Surrogate-model predictions

Q: What does surrogate r2SCAN give for Zr hopping between interstitial positions in cubic indium(III) oxide (Ia-3, no. 206) (bixbyite, +2 charge state)?
A: The migration barrier is 1.79 eV.

Task: estimate the ML-estimated r2SCAN result for As hopping between interstitial positions in cubic copper(I) oxide (Pn-3m, no. 224) (cuprite, +5 charge state).
Answer: migration barrier 1.21 eV

Task: estimate the ML-predicted r2SCAN result for vacancy-mediated W diffusion on the Ga sublattice in gallium(III) nitride (-2 charge state).
Answer: migration barrier 2.81 eV

Task: estimate the ML-predicted r2SCAN result for Ag migration by the interstitial mechanism in HfZrO4 (Pc) (ordered ferroelectric, charge 0).
Answer: migration barrier 1.18 eV

Task: estimate the ML-predicted r2SCAN result for As hopping between interstitial positions in monoclinic IGZO (P2/m, no. 10) (ordered crystalline, +5 charge state).
Answer: migration barrier 1.93 eV

Q: What does surrogate r2SCAN give for vacancy-mediated S diffusion on the Au sublattice in gold?
A: The migration barrier is 0.33 eV.

Task: estimate the estimated HSE06 result for As hopping between interstitial positions in zinc(II) selenide (-1 charge state).
Answer: migration barrier 0.74 eV

Task: estimate the ML-r2SCAN result for vacancy-mediated Mn diffusion on the N sublattice in hexagonal tantalum mononitride (P-6m2, no. 187) (WC-type).
Answer: migration barrier 4.81 eV

Task: estimate the surrogate r2SCAN result for Hf hopping between interstitial positions in tetragonal zirconium dioxide (P42/nmc, no. 137) (tetragonal, +2 charge state).
Answer: migration barrier 2.02 eV

Task: estimate the ML-estimated HSE06 result for Hf hopping between interstitial positions in tetragonal ordered In0.5Ga0.5As (P-4m2, no. 115) (ordered zinc-blende, +4 charge state).
Answer: migration barrier 1.68 eV

Task: estimate the estimated r2SCAN result for N hopping between interstitial positions in indium(III) phosphide (-1 charge state).
Answer: migration barrier 1.59 eV

Q: What does surrogate r2SCAN give for W migration by the interstitial mechanism in TiO2 (P42/mnm) (rutile, charge +2)?
A: The migration barrier is 1.95 eV.